# Predictions of a model fitted to DFT for materials that may not exist (not calculations)

| crystal | functional | remark | result |
|---|---|---|---|
| amorphous Y0.6Zr0.4O1.7/SiGe3 interface | ML-r2SCAN with hybrid band edges | a learned potential made the glass; this method failed a lab check | conduction-edge offset (Y0.6Zr0.4O1.7 minus SiGe3) 2.2 eV |
| amorphous Al0.6Ti0.4O1.7/GaP interface | ML-r2SCAN with hybrid band edges | a learned potential made the glass; this method failed a lab check | conduction-edge offset (Al0.6Ti0.4O1.7 minus GaP) 0.7 eV |
| amorphous Al0.5P0.5O1.22N0.52 on InP | ML-r2SCAN with hybrid band edges | a learned potential made the glass; this method failed a lab check | conduction-edge offset (Al0.5P0.5O1.22N0.52 minus InP) 3.8 eV |
| amorphous Ba2Nb2O7 on GaN | ML-r2SCAN with hybrid band edges | a learned potential made the glass; this method failed a lab check | conduction-edge offset (Ba2Nb2O7 minus GaN) 1.6 eV |
| amorphous Nb0.6Si0.4O1.4N0.6/GaN interface | ML-r2SCAN with hybrid band edges | a learned potential made the glass; this method failed a lab check | conduction-edge offset (Nb0.6Si0.4O1.4N0.6 minus GaN) 0.7 eV |
| amorphous HfO2/single-layer WSe2 interface | ML-r2SCAN with hybrid band edges | a learned potential made the glass; this method failed a lab check | conduction-edge offset (HfO2 minus WSe2) 1.5 eV |
| amorphous Tb0.7Nb0.3O1.8/GaN interface | ML-r2SCAN with hybrid band edges | a learned potential made the glass; this method failed a lab check; 4f levels left out | conduction-edge offset (Tb0.7Nb0.3O1.8 minus GaN) 1.2 eV |
| amorphous Ge0.5Si0.5O1.22N0.52/GaSb interface | ML-r2SCAN with hybrid band edges | a learned potential made the glass; this method failed a lab check | conduction-edge offset (Ge0.5Si0.5O1.22N0.52 minus GaSb) 2.0 eV |
| amorphous Hf0.9Sr0.1O1.16N0.5/Ge interface | ML-r2SCAN with hybrid band edges | a learned potential made the glass; this method failed a lab check | conduction-edge offset (Hf0.9Sr0.1O1.16N0.5 minus Ge) 2.1 eV |
| amorphous Si0.6In0.4O1.8 on GaAs | ML-r2SCAN with hybrid band edges | a learned potential made the glass; this method failed a lab check | conduction-edge offset (Si0.6In0.4O1.8 minus GaAs) 0.7 eV |
| amorphous SixHf1−xO2 (x = 0.7)/InP interface | ML-r2SCAN with hybrid band edges | a learned potential made the glass; this method failed a lab check | conduction-edge offset (Si0.7Hf0.3O2 minus InP) 4.0 eV |
| amorphous SnxTi1−xO2 (x = 0.8)/4H-SiC interface | ML-r2SCAN with hybrid band edges | a learned potential made the glass; this method failed a lab check | conduction-edge offset (Sn0.8Ti0.2O2 minus 4H-SiC) -1.5 eV |
| amorphous Si0.9Sc0.1O1.42N0.35 on Si | ML-r2SCAN with hybrid band edges | a learned potential made the glass; this method failed a lab check | conduction-edge offset (Si0.9Sc0.1O1.42N0.35 minus Si) 2.6 eV |
| amorphous Si1O1.45N0.36 on GaAs | ML-r2SCAN with hybrid band edges | a learned potential made the glass; this method failed a lab check | conduction-edge offset (Si1O1.45N0.36 minus GaAs) 3.5 eV |
| amorphous Ba0.7La0.3O1.15/4H-SiC interface | ML-r2SCAN with hybrid band edges | a learned potential made the glass; this method failed a lab check | conduction-edge offset (Ba0.7La0.3O1.15 minus 4H-SiC) -0.4 eV |
| amorphous Si0.6Ho0.4O1.8/InGaP2 interface | ML-r2SCAN with hybrid band edges | a learned potential made the glass; this method failed a lab check; 4f levels left out | conduction-edge offset (Si0.6Ho0.4O1.8 minus InGaP2) 2.9 eV |